| Compound | Functional | Remark | Unrelaxed work of separation [J/m²] |
|---|---|---|---|
| crystalline Zn<sub>3</sub>TiC<sub>4</sub>/a-HfO<sub>2</sub>, with 7 interfacial O atoms per nm² | ML-r2SCAN meta-GGA | a learned potential made the glass | 3.17 |